{"formula": "Sr11CaLu24O48", "sg": "Imm2", "xc": "ML-r²SCAN", "static dielectric constant κ": 13}
{"formula": "Ti9Pt7N2", "sg": "Pm-3m", "xc": "ML-GGA-PBEsol", "bulk modulus K [GPa]": 226}
{"formula": "amorphous Zr62Hf16Mg15Ta7 oxide", "xc": "ML-r2SCAN with HSE06's shift", "remark": "a learned potential made the glass; this method failed a lab check", "predicted E_Tauc [eV]": 5.1}
{"formula": "Lu2W2O9", "sg": "Pbcn", "xc": "ML-r²SCAN", "static dielectric constant κ": 16}
{"formula": "W3Si2O13", "sg": "P63mc", "xc": "ML-HSE", "ε∞": 3.6}
{"formula": "Lu6Zn2Ru3Au4", "sg": "Pm", "xc": "ML-r²SCAN", "G-modulus [GPa]": 38}
{"formula": "CaZnTi2O6", "sg": "C2/c", "case": "point defect Ti_Zn", "xc": "ML-HSE", "remark": "further charges may be stable", "E(0/-) - E_VBM [eV]": 4.7}
{"formula": "CaSn2O6", "sg": "P-31m", "xc": "ML-r2SCAN, quasi-harmonic to first order", "mean linear thermal expansion coefficient at room temperature from r2SCAN [10⁻⁶/K]": 7}
{"formula": "film of As2Te3(100) on TiO2(101) [P42/mnm]", "xc": "ML-r2SCAN+rVV10 with HSE06 band edges", "valence-band edge of As2Te3 above that of TiO2 [eV]": 2.3}
{"formula": "CaYAuS3", "sg": "Cmcm", "case": "point defect V_Ca", "xc": "ML-DD-RSH-CAM", "remark": "further charges may be stable", "E(0/-) - E_VBM [eV]": 0.3}
{"formula": "SrMn3Ge2", "sg": "P63/mmc", "case": "V_Sr migration, path: the easiest", "xc": "ML-r2SCAN on a learned potential's paths", "migration energy [eV]": 0.9}
{"formula": "film of ZrS3(001) on KH(100)", "xc": "ML-r2SCAN+rVV10 with HSE06 band edges", "valence-band edge of ZrS3 above that of KH [eV]": -1.2}